Surrogate-model predictions

## alpha-tin monoxide, hydrogen–lithium defect pair (H_i–Li_i)
estimated hybrid DFT (HSE06) results
E_bind (> 0 is attractive) for neutral pair from neutral constituents: -0.03 eV

## HfZrO4 (Pc), Mg on Hf's site next to S on O's site, an ordered alloy
ML-estimated hybrid DFT (HSE06) results
remark: shallow levels aren't counted
trap level Et − Ev (0/2+): 2.23 eV

## anatase titanium dioxide (I41/amd), V_Ti-mediated Zn_Ti diffusion, net charge -6
estimated DFT (r2SCAN) results
migration barrier: 2.03 eV

## monoclinic IGZO (P2/m), niobium–vacancy defect pair (NbGa–VZn), an ordered alloy
ML-hybrid DFT (HSE06) results
E_bind (> 0 is attractive) for Nb_Ga^2+ + V_Zn^1- ⇌ (Nb_Ga–V_Zn)^1+: 1.28 eV

## diamond cubic Si (Fd-3m), Ag on Si's site next to Ag on Si's site
estimated hybrid DFT (HSE06) results
E_bind (> 0 is attractive) for neutral pair from neutral constituents: 1.71 eV

## α-alumina (R-3c), fluorine–chromium defect pair (F_O–Cr_i)
ML-predicted hybrid DFT (HSE06) results
E_bind (> 0 is attractive) for F_O^1- + Cr_i^0 ⇌ (F_O–Cr_i)^1-: 1.93 eV

## ceria (CeO2), scandium–tin defect pair (ScCe–SnCe)
surrogate hybrid DFT (HSE06) results
E_bind (> 0 is attractive) for Sc_Ce^1+ + Sn_Ce^0 ⇌ (Sc_Ce–Sn_Ce)^1+: 0.51 eV

## monoclinic hafnium oxide, titanium incorporated on the hafnium sublattice neighboring vanadium at an interstitial site
surrogate hybrid DFT (HSE06) results
E_bind (> 0 is attractive) for Ti_Hf^1+ + vanadium_i^3+ ⇌ (Ti_Hf–vanadium_i)^4+: 0.2 eV

## sphalerite (zinc sulfide), indium–iron defect pair (In_Zn–Fe_i)
estimated hybrid DFT (HSE06) results
remark: shallow levels aren't counted
trap level Et − Ev (2+/3+): 0.32 eV

## zinc-blende SiGe (F-43m), Au on Si's site next to a vacancy of Si, an ordered alloy
ML-estimated hybrid DFT (HSE06) results
E_bind (> 0 is attractive) for n-type limit, EF = Ec: -0.06 eV

## 2H-MoS2 (P63/mmc), Mg on Mo's site next to a vacancy of Mo
ML-predicted hybrid DFT (HSE06) results
remark: shallow levels aren't counted
trap level Et − Ev (1-/0): 0.28 eV

## zinc-blende gallium arsenide (F-43m), silicon–strontium defect pair (SiAs–SrGa)
surrogate hybrid DFT (HSE06) results
remark: shallow levels aren't counted
trap depth Ec − Et (2-/1-): 0.51 eV

## ordered zinc-blende In0.5Ga0.5As (P-4m2), V_As-mediated Se_As diffusion, net charge 0
surrogate DFT (r2SCAN) results
migration barrier: 2.47 eV

## C (Fd-3m), Cr on C's site next to a vacancy of C
ML-estimated hybrid DFT (HSE06) results
E_bind (> 0 is attractive) for Cr_C^0 + V_C^0 ⇌ (Cr_C–V_C)^0: 9.24 eV

## beta-Ga2O3 (C2/m), C on O's site next to Fe on Ga's site
ML-predicted hybrid DFT (HSE06) results
E_bind (> 0 is attractive) for C_O^0 + Fe_Ga^0 ⇌ (C_O–Fe_Ga)^0: 0.02 eV

## rock-salt magnesium oxide (Fm-3m), V_O-mediated P_O diffusion, singly positive
estimated DFT (r2SCAN) results
migration barrier: 2.95 eV

## quartz (silica) (P3221), aluminum incorporated on the silicon sublattice neighboring vanadium at an interstitial site
ML-estimated hybrid DFT (HSE06) results
E_bind (> 0 is attractive) for Al_Si^1- + vanadium_i^1+ ⇌ (Al_Si–vanadium_i)^0: 1.39 eV

## wurtzite ZnO (P63mc), C on Zn's site next to Sc on Zn's site
ML-hybrid DFT (HSE06) results
remark: shallow levels aren't counted
trap depth Ec − Et (1+/3+): 0.78 eV

## bixbyite In2O3 (Ia-3), Ca on In's site next to Sn on In's site
ML-estimated hybrid DFT (HSE06) results
E_bind (> 0 is attractive) for Ca_In^0 + Sn_In^1+ ⇌ (Ca_In–Sn_In)^1+: 0.22 eV

## cubic cadmium telluride, indium–nitrogen defect pair (In_Cd–N_i)
ML-predicted hybrid DFT (HSE06) results
E_bind (> 0 is attractive) for p-type limit, EF = Ev: -0.17 eV

## zinc-blende indium phosphide, fluorine–titanium defect pair (FP–TiIn)
ML-hybrid DFT (HSE06) results
remark: shallow levels aren't counted
trap level Et − Ev (0/1+): 1.14 eV

## zinc-blende boron arsenide, fluorine–gallium defect pair (FAs–GaB)
ML-estimated hybrid DFT (HSE06) results
E_bind (> 0 is attractive) for F_As^2- + Ga_B^0 ⇌ (F_As–Ga_B)^2-: 1.4 eV

## hexagonal gallium nitride, boron–carbon defect pair (B_Ga–C_i)
estimated hybrid DFT (HSE06) results
E_bind (> 0 is attractive) for B_Ga^0 + C_i^0 ⇌ (B_Ga–C_i)^0: 1.73 eV

## monoclinic zirconia (P21/c), silicon–zinc defect pair (SiZr–ZnZr)
estimated hybrid DFT (HSE06) results
remark: shallow levels aren't counted
trap level Et − Ev (0/1+): 0.71 eV

## beta-silicon nitride, vacancy–iron defect pair (V_Si–Fe_i)
surrogate hybrid DFT (HSE06) results
remark: shallow levels aren't counted
trap level Et − Ev (0/2+): 0.68 eV

## orthorhombic disilicon dinitride oxide (Cmc21), vacancy–vacancy defect pair (VN–VO)
estimated hybrid DFT (HSE06) results
remark: shallow levels aren't counted
trap depth Ec − Et (1+/3+): 5.91 eV

## antiferrodistortive strontium titanate, germanium–copper defect pair (Ge_Ti–Cu_i)
surrogate hybrid DFT (HSE06) results
E_bind (> 0 is attractive) for Ge_Ti^0 + Cu_i^3+ ⇌ (Ge_Ti–Cu_i)^3+: 0.16 eV

## cubic boron nitride (F-43m), sodium–hydrogen defect pair (Na_B–H_i)
estimated hybrid DFT (HSE06) results
remark: shallow levels aren't counted
trap level Et − Ev (0/1+): 0.6 eV

## ZrSiO4 (I41/amd), B on Si's site next to interstitial F
ML-hybrid DFT (HSE06) results
remark: shallow levels aren't counted
trap level Et − Ev (2-/1-): 2.54 eV

## rutile SnO2 (P42/mnm), Mg on Sn's site next to a vacancy of Sn
ML-estimated hybrid DFT (HSE06) results
E_bind (> 0 is attractive) for Mg_Sn^1- + V_Sn^0 ⇌ (Mg_Sn–V_Sn)^1-: 1.57 eV

## wurtzite aluminum nitride, manganese–sulfur defect pair (MnAl–SN)
ML-estimated hybrid DFT (HSE06) results
E_bind (> 0 is attractive) for neutral pair from neutral constituents: 4.03 eV

## rutile GeO2 (P42/mnm), Zr on Ge's site next to Zr on Ge's site
ML-hybrid DFT (HSE06) results
E_bind (> 0 is attractive) for EF = Ev + Eg/2: 0.1 eV